double-layer Th3GaTe6 | ML-r2SCAN+rVV10 (remark: this method failed a lab check) | work of separation 0.281 J/m²
double-layer PaPtTe4 | ML-r2SCAN+rVV10 (remark: this method failed a lab check) | work of separation 0.358 J/m²
double-layer YSe3 | ML-r2SCAN+rVV10 (remark: this method failed a lab check) | work of separation 0.372 J/m²
double-layer TiNbTe4 | ML-r2SCAN+rVV10 (remark: this method failed a lab check) | work of separation 0.371 J/m²
bilayer Nb2GeTe4 | ML-r2SCAN+rVV10 (remark: this method failed a lab check) | work of separation 0.328 J/m²
double-layer CoTe2 | ML-r2SCAN+rVV10 (remark: this method failed a lab check) | work of separation 0.786 J/m²
double-layer NaInI4O12 | ML-r2SCAN+rVV10 (remark: this method failed a lab check) | work of separation 0.756 J/m²
bilayer LaI2 | ML-r2SCAN+rVV10 (remark: this method failed a lab check) | work of separation 0.211 J/m²
double-layer TaPtTe5 | ML-r2SCAN+rVV10 (remark: this method failed a lab check) | work of separation 0.348 J/m²
double-layer VRhTe4 | ML-r2SCAN+rVV10 (remark: this method failed a lab check) | work of separation 0.417 J/m²
double-layer HfSiTe4 | ML-r2SCAN+rVV10 (remark: this method failed a lab check) | work of separation 0.336 J/m²
double-layer SrThI6 | ML-r2SCAN+rVV10 (remark: this method failed a lab check) | work of separation 0.266 J/m²
bilayer MoFeTeO6 | ML-r2SCAN+rVV10 (remark: this method failed a lab check) | work of separation 0.532 J/m²
double-layer SbTe2 | ML-r2SCAN+rVV10 (remark: this method failed a lab check) | work of separation 0.362 J/m²
double-layer TaCoSe4 | ML-r2SCAN+rVV10 (remark: this method failed a lab check) | work of separation 0.345 J/m²
double-layer Sr2CaO2I2 | ML-r2SCAN+rVV10 (remark: this method failed a lab check) | work of separation 0.280 J/m²